| Formula | Space group | System | Method | Remark | Result |
|---|---|---|---|---|---|
| ORhSi₃ | I4mm | - | ML-r²SCAN | - | free-carrier plasma frequency 4.6 eV |
| amorphous SiO₂–La₂O₃–TiO₂–Ta₂O₅ (68.6 mol% SiO₂, 11.6 mol% La₂O₃, 15.1 mol% TiO₂, 4.7 mol% Ta₂O₅) | - | - | ML-r²SCAN | a learned potential made the glass | predicted band gap E_g including band-tail states 3.5 eV |
| CdS₀.₃₁₂₅Se₀.₄₃₇₅Te₀.₂₅/AlAs interface, pseudomorphic on Al₀.₀₆₂₅Ga₀.₉₃₇₅Sb(001) | - | - | ML-HSE06 with spin–orbit coupling | this method failed a lab check | conduction band lineup (AlAs measured from CdS₀.₃₁₂₅Se₀.₄₃₇₅Te₀.₂₅) 0.6 eV |
| Hf₂Ga on GaP(110) | - | - | ML-r²SCAN | - | interfacial energy γ 0.1 J/m2 |
| Cu3La on amorphous ZrO2 | - | - | ML-r²SCAN | a learned potential made the glass | rigid work of separation 2.9 J/m2 |
| Rb3Ca2Mn3RuS6O29 | P-1 | - | ML-HSE06 | - | predicted energy gap 2.2 eV |
| Al₀.₁₂₅Ga₀.₈₇₅As₀.₂₅P₀.₇₅/In₀.₅₆₂₅Al₀.₂₅Ga₀.₁₈₇₅As₀.₁₈₇₅P₀.₈₁₂₅ interface, pseudomorphic on In₀.₁₂₅Ga₀.₈₇₅As(001) | - | - | ML-HSE06 with spin–orbit coupling | this method failed a lab check | valence band lineup (Al₀.₁₂₅Ga₀.₈₇₅As₀.₂₅P₀.₇₅ measured from In₀.₅₆₂₅Al₀.₂₅Ga₀.₁₈₇₅As₀.₁₈₇₅P₀.₈₁₂₅) 0.3 eV |
| amorphous Si87W13 oxynitride with 32% N | - | - | ML-r²SCAN | a learned potential made the glass | dielectric constant κ (static) 6.2 |
| Hg₀.₃₁₂₅Cd₀.₆₈₇₅Se₀.₃₇₅Te₀.₆₂₅/Zn₀.₀₆₂₅Cd₀.₉₃₇₅Se₀.₁₂₅Te₀.₈₇₅ interface, pseudomorphic on InSb(110) | - | - | ML-HSE06 with spin–orbit coupling | this method failed a lab check | valence band lineup (Hg₀.₃₁₂₅Cd₀.₆₈₇₅Se₀.₃₇₅Te₀.₆₂₅ measured from Zn₀.₀₆₂₅Cd₀.₉₃₇₅Se₀.₁₂₅Te₀.₈₇₅) 0.1 eV |
| calcium silver scandium selenide CaAgScSe₃ | Cmcm | (010)-oriented surface | ML-r²SCAN | - | surface energy γ 0.5 J/m2 |
| amorphous H₅₇Si₄₃ (1.868 g/cm3) | - | - | ML-r²SCAN | a learned potential made the glass | dielectric constant κ (static) 8 |
| LaGa₃BiSb₃RuO₁₄ | Pc | - | ML-r²SCAN | - | predicted energy gap 0.7 eV |